Machine-learning estimates, not calculations

Task: estimate the ML-predicted HSE06 result for P on Si's site next to interstitial Cu in α-quartz SiO2 [P3221].
Answer: binding energy (positive if they attract) (P_Si(+1) + Cu_i(+2) → P_Si–Cu_i(+3)) -2.03 eV

Q: What does surrogate HSE06 give for C on Si's site next to Sc on Si's site in diamond cubic Si [Fd-3m]?
A: The binding energy (positive if they attract) (C_Si(0) + Sc_Si(0) → C_Si–Sc_Si(0)) is 0.91 eV.

Q: What does ML-HSE06 give for Cl on O's site next to Ti on O's site in anatase TiO2 [I41/amd]?
A: The binding energy (positive if they attract) (between neutral defects) is 0.49 eV.

Q: What does ML-predicted HSE06 give for In on Si's site next to interstitial vanadium (V, which isn't a vacancy) in 4H-SiC [P63mc]?
A: The binding energy (positive if they attract) (In_Si(-1) + vanadium_i(+1) → In_Si–vanadium_i(0)) is 0.9 eV.

Q: What does surrogate HSE06 give for a zirconium–hafnium defect pair (Zr_{i}–Hf_{Zr}) in baddeleyite (zirconium oxide)?
A: The binding energy (positive if they attract) (Hf_Zr(0) + Zr_i(-1) → Hf_Zr–Zr_i(-1)) is 0.15 eV.

Task: estimate the ML-estimated HSE06 result for As on O's site next to Nb on Ge's site in rutile GeO2 [P42/mnm] (remark: shallow levels aren't counted).
Answer: transition level below conduction band (+4/+2) 2.86 eV

Q: What does ML-HSE06 give for Ag on Zn's site next to interstitial Cl in wurtzite ZnO [P63mc]?
A: The binding energy (positive if they attract) (between neutral defects) is 2.31 eV.

Task: estimate the estimated HSE06 result for a carbon–boron defect pair (C_{O}–B_{In}) in bixbyite indium sesquioxide [No. 206].
Answer: binding energy (positive if they attract) (between neutral defects) 2.04 eV

Task: estimate the surrogate HSE06 result for Si on Al's site next to interstitial C in wurtzite AlN [P63mc].
Answer: binding energy (positive if they attract) (Si_Al(+1) + C_i(+1) → Si_Al–C_i(+2)) -0.34 eV

Task: estimate the ML-HSE06 result for Li on Al's site next to interstitial Be in θ-Al2O3 [C2/m] (remark: shallow levels aren't counted).
Answer: transition level below conduction band (+1/0) 5.99 eV

Task: estimate the surrogate HSE06 result for a cobalt–arsenic defect pair (Co_{i}–As_{N}) in hexagonal gallium(III) nitride.
Answer: binding energy (positive if they attract) (Fermi level at the valence band's top) 0.2 eV

Q: What does ML-HSE06 give for a silicon–nitrogen defect pair (Si_{C}–N_{C}) in diamond (carbon)?
A: The binding energy (positive if they attract) (N_C(-1) + Si_C(0) → N_C–Si_C(-1)) is 1.3 eV.

Q: What does ML-estimated HSE06 give for interstitial C next to interstitial Cu in monoclinic HfO2 [P21/c] (remark: shallow levels aren't counted)?
A: The transition level above valence band (+3/+1) is 2.68 eV.

Task: estimate the ML-estimated HSE06 result for migration of the barium interstitial in gallium(III) arsenide [No. 216] (zinc-blende, q = +2).
Answer: migration barrier 1.34 eV

Q: What does ML-estimated HSE06 give for a strontium–magnesium defect pair (Sr_{Ga}–Mg_{Ga}) in β-gallia [No. 12]?
A: The binding energy (positive if they attract) (Mg_Ga(0) + Sr_Ga(+1) → Mg_Ga–Sr_Ga(+1)) is 0.76 eV.

Task: estimate the surrogate HSE06 result for O on S's site next to interstitial Cu in 2H-WS2 [P63/mmc].
Answer: binding energy (positive if they attract) (O_S(0) + Cu_i(+1) → O_S–Cu_i(+1)) 0.16 eV

Task: estimate the ML-predicted HSE06 result for Nb on In's site next to Zr on In's site in InGaZnO4 [P2/m] (an ordered alloy).
Answer: binding energy (positive if they attract) (Nb_In(+2) + Zr_In(+1) → Nb_In–Zr_In(+3)) -0.35 eV

Task: estimate the ML-estimated HSE06 result for Al on Si's site next to interstitial Cr in beta-Si3N4 [P63/m].
Answer: binding energy (positive if they attract) (Al_Si(-1) + Cr_i(-1) → Al_Si–Cr_i(-2)) -0.31 eV

Q: What does surrogate r2SCAN give for migration of the antimony interstitial in calcium difluoride [No. 225] (fluorite-type, q = +1)?
A: The migration barrier is 1.16 eV.

Task: estimate the ML-r2SCAN result for migration of the platinum interstitial in zinc(II) sulfide [No. 216] (zinc-blende, q = 0).
Answer: migration barrier 0.78 eV

Task: estimate the ML-r2SCAN result for Au migration by the interstitial mechanism in YOF [R-3m] (rhombohedral, charge +1).
Answer: migration barrier 1.27 eV

Task: estimate the estimated HSE06 result for Si on Se's site next to interstitial Cu in 2H-WSe2 [P63/mmc].
Answer: binding energy (positive if they attract) (between neutral defects) 1.58 eV

Task: estimate the estimated HSE06 result for a phosphorus–cadmium defect pair (P_{O}–Cd_{Si}) in sinoite (disilicon dinitride oxide).
Answer: binding energy (positive if they attract) (Cd_Si(0) + P_O(+1) → Cd_Si–P_O(+1)) 3.78 eV

Task: estimate the estimated HSE06 result for Mg on Sr's site next to Zr on Sr's site in tetragonal SrTiO3 [I4/mcm].
Answer: binding energy (positive if they attract) (between neutral defects) -0.06 eV

Q: What does ML-HSE06 give for a tantalum–copper defect pair (Ta_{Hf}–Cu_{Zr}) in ordered Hf0.5Zr0.5O2 [No. 7] (chemically ordered alloy)?
A: The binding energy (positive if they attract) (Cu_Zr(-3) + Ta_Hf(+1) → Cu_Zr–Ta_Hf(-2)) is 0.79 eV.

Task: estimate the surrogate HSE06 result for a zirconium–nitrogen defect pair (Zr_{B}–N_{B}) in h-boron nitride [No. 194].
Answer: binding energy (positive if they attract) (between neutral defects) 1.82 eV

Q: What does ML-predicted HSE06 give for a manganese–arsenic defect pair (Mn_{Si}–As_{O}) in hafnon (hafnium orthosilicate)?
A: The binding energy (positive if they attract) (As_O(+1) + Mn_Si(0) → As_O–Mn_Si(+1)) is 2.4 eV.

Task: estimate the estimated HSE06 result for F on Ge's site next to Sb on Ge's site in diamond-cubic Ge [Fd-3m] (remark: shallow levels aren't counted).
Answer: transition level above valence band (+1/0) 0.28 eV

Q: What does surrogate HSE06 give for a sodium–carbon defect pair (Na_{i}–C_{Be}) in bromellite (beryllia)?
A: The binding energy (positive if they attract) (between neutral defects) is 2.91 eV.

Q: What does estimated HSE06 give for Au on Si's site next to Sb on Si's site in zinc-blende SiGe [F-43m] (an ordered alloy) (remark: shallow levels aren't counted)?
A: The transition level below conduction band (0/-1) is 0.47 eV.

Q: What does ML-predicted HSE06 give for a phosphorus–arsenic defect pair (P_{Zn}–As_{Te}) in zinc-blende ZnTe?
A: The binding energy (positive if they attract) (As_Te(-1) + P_Zn(+1) → As_Te–P_Zn(0)) is 0.83 eV.

Task: estimate the ML-estimated HSE06 result for a sodium–vacancy defect pair (Na_{i}–Vac_{Al}) in zinc-blende aluminium arsenide.
Answer: binding energy (positive if they attract) (Fermi level at the conduction band's bottom) 1.87 eV